Estimates, from a fitted model

# ML-estimated energy gap [electron volts]; ML-estimated static dielectric constant; ML-estimated shear modulus [gigapascals]; ML-estimated highest phonon frequency [wavenumbers]
Ba4Br2N5TaTi = 2.08 17 28.6 836
Na3VS2.94Cr0.06O = 1.99 8 10.8 743
Li2HfTeSe6 = 1.45 20 18.4 306
Zn0.75In0.42Ga1.68Ag0.2Te4 = 1.23 12 18.7 235
CrSe0.05S1.55 = 0.91 16 49.7 384
RbLiIn8Se13 = 1.88 11 13.6 316
Mg2Tm6Ga4S17 = 2.82 13 30.3 403
Sb2SI2O11 = 3.36 10 23.7 1032